ML-r2SCAN+U shifted to the HSE06 gap gives Ca₂PdIrO₆ in P2₁/c an onset of direct absorption at 1 per μm of 1.43 eV.

ML-r2SCAN shifted to the HSE06 gap gives SrRhTeO₆ in P3̄1c an onset of direct absorption at 1 per μm of 1.88 eV.

ML-r2SCAN+rVV10 shifted to the HSE06 gap gives C6H7BrN2O3Pb in P21/c an onset of direct absorption at 1 per μm of 3.29 eV.

ML-r2SCAN+rVV10 shifted to the HSE06 gap gives Na₃Zr₂I₉ in P6₃/mmc an onset of direct absorption at 1 per μm of 1.38 eV.

ML-r2SCAN+U shifted to the HSE06 gap predicts that SrCoO₂Cl in Cmcm has an onset of direct absorption at 1 per μm of 4.10 eV.

ML-r2SCAN shifted to the HSE06 gap gives InTa(PO₄)₂(SO₄) in Cc an onset of direct absorption at 1 per μm of 5.17 eV.

ML-r2SCAN+U shifted to the HSE06 gap predicts that Ba₂AsTaO₆ in I4/mmm has an onset of direct absorption at 1 per μm of 4.02 eV.

ML-r2SCAN+rVV10 shifted to the HSE06 gap predicts that Ba₂IClF₂ in P4mm has an onset of direct absorption at 1 per μm of 5.95 eV.

ML-r2SCAN+U shifted to the HSE06 gap gives SrCrAmO₄ in I4mm an onset of direct absorption at 1 per μm of 2.71 eV.

ML-r2SCAN shifted to the HSE06 gap gives SrBeS₂ in I4̄2d an onset of direct absorption at 1 per μm of 4.20 eV.

ML-r2SCAN+rVV10 shifted to the HSE06 gap gives RbCaZnI5 in C2/c an onset of direct absorption at 1 per μm of 4.32 eV.

ML-r2SCAN+rVV10 shifted to the HSE06 gap predicts that C₁₁H₁₆Cl₂S₂O₂Co in P1̄ has an onset of direct absorption at 1 per μm of 4.13 eV.

ML-r2SCAN+rVV10 shifted to the HSE06 gap gives Tl2ZnSiSe4 in I-42m an onset of direct absorption at 1 per μm of 2.08 eV.

ML-r2SCAN shifted to the HSE06 gap predicts that Na₂CaNpCl₈ in C2 has an onset of direct absorption at 1 per μm of 3.61 eV.

ML-r2SCAN+rVV10 shifted to the HSE06 gap predicts that Cs₂RbGe₃Br₃F₆ in P2 has an onset of direct absorption at 1 per μm of 4.05 eV.

ML-r2SCAN+rVV10 shifted to the HSE06 gap predicts that LiAgI₂ in P3m1 has an onset of direct absorption at 1 per μm of 3.41 eV.

ML-r2SCAN+rVV10 shifted to the HSE06 gap predicts that RbNaAg₂F₄ in I222 has an onset of direct absorption at 1 per μm of 4.02 eV.

ML-r2SCAN shifted to the HSE06 gap gives CdRuF₅ in C2/c an onset of direct absorption at 1 per μm of 2.99 eV.

ML-r2SCAN shifted to the HSE06 gap gives CsFeIO₆ in P312 an onset of direct absorption at 1 per μm of 1.64 eV.

ML-r2SCAN+rVV10 shifted to the HSE06 gap gives C₁₈H₁₅Cl₃PSb in P1̄ an onset of direct absorption at 1 per μm of 3.87 eV.

ML-r2SCAN+rVV10 shifted to the HSE06 gap gives CsLi₂SrCl₅ in Immm an onset of direct absorption at 1 per μm of 6.81 eV.

ML-r2SCAN shifted to the HSE06 gap gives Ag₂CdSiS₄ in Pmn2₁ an onset of direct absorption at 1 per μm of 2.57 eV.

ML-r2SCAN+U+rVV10 shifted to the HSE06 gap gives VH₁₀C₈O₁₂ in P1̄ an onset of direct absorption at 1 per μm of 3.02 eV.

ML-r2SCAN shifted to the HSE06 gap gives Ba₂(AsO₄)F in Pbcm an onset of direct absorption at 1 per μm of 6.63 eV.

ML-r2SCAN shifted to the HSE06 gap gives SrZnOSe in Pnma an onset of direct absorption at 1 per μm of 3.23 eV.

ML-r2SCAN+rVV10 shifted to the HSE06 gap predicts that ZnGe₂Se in R3m has an onset of direct absorption at 1 per μm of 1.08 eV.

ML-r2SCAN+rVV10 shifted to the HSE06 gap predicts that RbLiZnTe₂ in I4̄m2 has an onset of direct absorption at 1 per μm of 2.51 eV.

ML-r2SCAN+rVV10 shifted to the HSE06 gap gives Ag₂ScTlS₄ in I4̄ an onset of direct absorption at 1 per μm of 1.87 eV.

ML-r2SCAN+U shifted to the HSE06 gap predicts that Sn₈BaSi₆O₂₁ in R3̄c has an onset of direct absorption at 1 per μm of 3.77 eV.

ML-r2SCAN+rVV10 shifted to the HSE06 gap predicts that Be₄AsNTe in Cmcm has an onset of direct absorption at 1 per μm of 2.76 eV.

ML-r2SCAN shifted to the HSE06 gap predicts that BaSrHg₄F₁₂ in P3₁ has an onset of direct absorption at 1 per μm of 4.30 eV.

ML-r2SCAN+U shifted to the HSE06 gap gives Cs₅SrNi₄F₁₅ in P6₃/mmc an onset of direct absorption at 1 per μm of 6.54 eV.